A fitted model's guesses (not simulated directly):

Task: estimate the ML-r²SCAN result for amorphous Mo39Y29Zr17Si15 (remark: a learned potential made the glass).
Answer: density 6.46 g/cm³

Task: estimate the ML-r2SCAN+rVV10 result for amorphous Al0.36Li0.3Si0.21P0.13O1.435 (remark: a learned potential made the glass).
Answer: density 2.54 g/cm³

Task: estimate the ML-r2SCAN+rVV10 result for amorphous Cu53Mn47 oxide (remark: a learned potential made the glass).
Answer: density 4.93 g/cm³

Task: estimate the ML-r2SCAN+rVV10 result for amorphous NbLuOxNy (Nb:Lu = 76:24, O:N = 59:41) (remark: a learned potential made the glass).
Answer: density 6.13 g/cm³

Task: estimate the ML-r2SCAN+rVV10 result for amorphous Ge15Te58S27 (remark: a learned potential made the glass).
Answer: density 4.73 g/cm³

Task: estimate the ML-r2SCAN+rVV10 result for amorphous Ta0.49La0.42Hf0.09O2.035 (remark: a learned potential made the glass).
Answer: density 7.43 g/cm³

Task: estimate the ML-r2SCAN+rVV10 result for amorphous LaHfOxNy (La:Hf = 91:9, O:N = 81:19) (remark: a learned potential made the glass).
Answer: density 6.42 g/cm³

Task: estimate the ML-r²SCAN result for amorphous Ti52B43W5 (remark: a learned potential made the glass).
Answer: density 5.44 g/cm³

Task: estimate the ML-r2SCAN+rVV10 result for amorphous Hf57P7Se36 (remark: a learned potential made the glass).
Answer: density 10.88 g/cm³

Task: estimate the ML-r2SCAN+rVV10 result for amorphous Sn66Si24B10 oxide (remark: a learned potential made the glass).
Answer: density 5.11 g/cm³

Task: estimate the ML-r2SCAN+rVV10 result for amorphous SiZnOxNy (Si:Zn = 77:23, O:N = 80:20) (remark: a learned potential made the glass).
Answer: density 2.91 g/cm³

Task: estimate the ML-r2SCAN+rVV10 result for amorphous Zr74Pd19La7 oxide (remark: a learned potential made the glass).
Answer: density 5.72 g/cm³

Task: estimate the ML-r2SCAN+rVV10 result for amorphous In0.19P0.44Te0.37 (remark: a learned potential made the glass).
Answer: density 4.85 g/cm³

Q: What does ML-r2SCAN+rVV10 give for amorphous Al0.73Y0.14Si0.13O1.565 (remark: a learned potential made the glass)?
A: The density is 3.38 g/cm³.

Task: estimate the ML-r2SCAN+rVV10 result for amorphous In0.68Sn0.24Ge0.08O1.66 (remark: a learned potential made the glass).
Answer: density 6.64 g/cm³

Q: What does ML-r2SCAN+rVV10 give for amorphous AlCaOxNy (Al:Ca = 88:12, O:N = 68:32) (remark: a learned potential made the glass)?
A: The density is 3.04 g/cm³.